Machine-learning estimates for possibly hypothetical materials (not first-principles results):

At the ML-r²SCAN+rVV10 level, 2L-ZrTe$_3$ (SG 151) (remark: this method failed a lab check) shows a work of separation of 0.376 J/m².

At the ML-r²SCAN+rVV10 level, the Au$_2$Se$_3$O$_{10}$ homobilayer (remark: this method failed a lab check) shows a work of separation of 0.396 J/m².

According to ML-r²SCAN+rVV10, bilayer NbRuSe4 (remark: this method failed a lab check) has a work of separation of 0.371 J/m².

At the ML-r²SCAN+rVV10 level, the AgC$_2$N$_2$H$_2$Te$_2$Br homobilayer (remark: this method failed a lab check) shows a work of separation of 0.311 J/m².

According to ML-r²SCAN+rVV10, the RbCTeO$_3$F$_3$ homobilayer (remark: this method failed a lab check) has a work of separation of 0.239 J/m².

At the ML-r²SCAN+rVV10 level, the PdSb$_2$F$_{12}$ homobilayer (remark: this method failed a lab check) shows a work of separation of 0.284 J/m².

At the ML-r²SCAN+rVV10 level, the SiOSe homobilayer (remark: this method failed a lab check) shows a work of separation of 0.216 J/m².

At the ML-r²SCAN+rVV10 level, the TaRhTe$_4$ homobilayer (remark: this method failed a lab check) shows a work of separation of 0.356 J/m².

At the ML-r²SCAN+rVV10 level, the LiAuI$_4$ homobilayer (remark: this method failed a lab check) shows a work of separation of 0.247 J/m².

At the ML-r²SCAN+rVV10 level, the MnBi$_2$Te$_4$ homobilayer (remark: this method failed a lab check) shows a work of separation of 0.301 J/m².

According to ML-r²SCAN+rVV10, the CuTeI homobilayer (remark: this method failed a lab check) has a work of separation of 0.297 J/m².

At the ML-r²SCAN+rVV10 level, the Ge$_5$P$_2$Te$_4$ homobilayer (remark: this method failed a lab check) shows a work of separation of 0.342 J/m².